Machine-learning estimates for possibly hypothetical materials.

We ran ML-r²SCAN on HoMn2BiP2S2 [P3m1, no. 156] (300 K) and found that its ω at 90% κ_ph accumulation is 115 cm^-1.
We ran ML-r²SCAN on K6Ge2O7 [P21/c, no. 14] and found that its effective LO phonon energy ħω_LO is 39.8 meV.
We ran ML-r²SCAN on K3TaO4 [Pnma] and found that its highest polar LO phonon frequency is 846 cm^-1.
We ran ML-r²SCAN on TiTaLa2 [P4/mmm, no. 123] and found that its DOS at the Fermi level (SOC included) is 1.20 per eV per atom.
We ran ML-r2SCAN with HSE06 band edges on N on O's site in CaCu2O4 [I41/a] (remark: further charges may be stable) and found that its (+/0) donor level below the conduction band is 1.36 eV.
We ran ML-r2SCAN+rVV10 shifted to the HSE06 gap on YSbSe4 [P-1, no. 2] and found that its long-wavelength index of refraction is 2.94.
When LaIrInSn [Amm2, no. 38] is calculated with ML-r²SCAN, the mean ε2 over 800–2500 nm (interband only, no Drude term) is 26.3.
When Ge on Ga's site in Ga3AlN4 [Pm] is calculated with ML-HSE06 (remark: further charges may be stable), the (+/0) donor level below the conduction band is 0.00 eV.
When HfZr5C6 [C2/m] is calculated with ML-r²SCAN, the elastic constant C11 is 467 GPa.
When Ba2V2O7 [P-1, no. 2] (300 K) is calculated with ML-r²SCAN, the median lifetime of heat-carrying phonons is 5.2 ps.
We ran ML-r2SCAN with spin–orbit coupling on ordered KCl0.5Br0.5 [R-3m, no. 166] and found that its spin splitting of the valence band is 0.00 meV.
We ran ML-r²SCAN on Y3FeO6 [Cmc21] and found that its maximum k_t² is 0.17 %.
We ran ML-r2SCAN+rVV10 shifted to the HSE06 gap on Na2CdSnCl6 [P-1, no. 2] and found that its lowest photon energy with direct absorption coefficient α_dir ≥ 1 μm⁻¹ is 4.00 eV.
We ran ML-r²SCAN on Lu4HfO8 [Cmc21, no. 36] and found that its F_vib(100 K) is 57.8 meV/atom.
When the interface of InAs with InxGa1−xSb (x = 0.5), pseudomorphic on GaAs(001) is calculated with ML-HSE06 with spin–orbit coupling, the estimated energy gap of the second layer is 0.240 eV.
When BeCN2 [I-4m2] is calculated with ML-r2SCAN+rVV10, the cohesive energy (E_coh) is 5.81 eV atom⁻¹.